Machine-learning estimates, not calculations

- theta-Al2O3, magnesium–lithium complex (Mg(Al)–Li(Al)): ML-predicted DFT-HSE06 association energy for Li(Al)^{0} + Mg(Al)^{0} → (Li(Al)-Mg(Al))^{0} (isolated defects minus complex) 0.77 eV
- monoclinic HfO2 (P21/c), Ba on Hf's site next to interstitial Fe: ML-DFT-HSE06 association energy for neutral pair from neutral constituents (isolated defects minus complex) 4.33 eV